| Crystal | Functional | Interfacial energy γ [J/m²] |
|---|---|---|
| MnSi on InAlP2(110) | ML-r2SCAN | 2.14 |